Surrogate-model predictions

Within ML-estimated r²SCAN+rVV10, the Na2PtO2 (001)/BaSiN2 (010) interface is found to have a W_sep of 1.04 J m-2.
Within ML-estimated r²SCAN+rVV10, Fe(110) on CaZrO3(001) (orthorhombic perovskite structure) (remark: this method failed a lab check: a work of adhesion's change between two substrates) is found to have a W_sep of 1.66 J m-2.
Pm-3m TiRe(110) on P6/mmm BaAg5(11-21) was studied in ML-estimated r²SCAN+rVV10, where its W_sep equals 2.56 J m-2.
Within ML-estimated r²SCAN+rVV10, C2/c Ta6S(001) on P4/mbm Hf3Ge2(110) is found to have a W_sep of 4.35 J m-2.
the PdCu3 (111)/Ge2ON2 (010) interface was studied in ML-estimated r²SCAN+rVV10 (remark: this method failed a lab check: work of separation), where its W_sep equals 1.99 J m-2.
Within ML-estimated r²SCAN+rVV10, the ZrGe (110)/PtSb (10-10) interface is found to have a W_sep of 1.93 J m-2.
Cmcm V2B3(010) on F-43m GaSb(110) was studied in ML-estimated r²SCAN+rVV10 (remark: this method failed a lab check: work of separation), where its W_sep equals 2.8 J m-2.
Within ML-estimated r²SCAN+rVV10, the LaCu2 (0001)/TbTe (100) interface is found to have a W_sep of 1.43 J m-2.
Pm-3m TaIr3(100) on P21212 Pd7Se4(010) was studied in ML-estimated r²SCAN+rVV10, where its W_sep equals 3.62 J m-2.
Within ML-estimated r²SCAN+rVV10, the rhombohedral Ga2O3 (01-12)/rhombohedral LaAlO3 (11-20) interface is found to have a W_sep of 1.35 J m-2.
Within ML-estimated r²SCAN+rVV10, the Fe (110)/InTaO4 (110) interface (remark: this method failed a lab check: work of separation) is found to have a W_sep of 1.84 J m-2.
Within ML-estimated r²SCAN+rVV10, Cmcm LaRh(010) on R-3m MoB2(01-12) is found to have a W_sep of 2.37 J m-2.
the La2Si2O7 (011)/Bi2SiO5 (110) interface was studied in ML-estimated r²SCAN+rVV10, where its W_sep equals 1.61 J m-2.
Pnma Ni2Ge(101) on P-31m Ta2N(11-2-1) was studied in ML-estimated r²SCAN+rVV10, where its W_sep equals 3.97 J m-2.
Within ML-estimated r²SCAN+rVV10, the NdS2 (100)/PrOCl (001) interface is found to have a W_sep of 0.92 J m-2.
Within ML-estimated r²SCAN+rVV10, the SrRuO3 (100)/Gd2BiO2 (001) interface is found to have a W_sep of 3.36 J m-2.
Within ML-estimated r²SCAN+rVV10, P6422 TaSi2(10-11) on Im-3m Na(110) is found to have a W_sep of 1.32 J m-2.
the monoclinic HfZrO4 (001) [ferroelectric hafnia (100)]/CaO2 (001) interface was studied in ML-estimated r²SCAN+rVV10, where its W_sep equals 0.88 J m-2.
Within ML-estimated r²SCAN+rVV10, Pm-3m LaPd3(111) on Fd-3m YIr2(111) is found to have a W_sep of 2.84 J m-2.
Within ML-estimated r²SCAN+rVV10, the Nb3Au (110)/Cu3Sn (100) interface is found to have a W_sep of 3.53 J m-2.
Cmcm HfGe2(010) on P3112 V6C5(0001) was studied in ML-estimated r²SCAN+rVV10, where its W_sep equals 3.97 J m-2.
Within ML-estimated r²SCAN+rVV10, the Ir (111)/YRh2 (110) interface is found to have a W_sep of 4.3 J m-2.
Within ML-estimated r²SCAN+rVV10, the Ba2SnO4 (001)/SiSe2 (010) interface is found to have a W_sep of 0.25 J m-2.
Within ML-estimated r²SCAN+rVV10, the La2BiO2 (101)/ZrSi2 (010) interface is found to have a W_sep of 1.92 J m-2.